# Neural-network predictions for real and hypothetical materials

[ML-r2SCAN+rVV10] film of NbP(103) on BaSnO3(110), coincidence cell 2 (remark: this method failed a lab check): work of separation = 1.64 J/m^2
[ML-DFT-r2SCAN] crystalline MoNb deposited on a-HfO2 (remark: a learned potential made the glass): unrelaxed work of separation = 2.57 J/m^2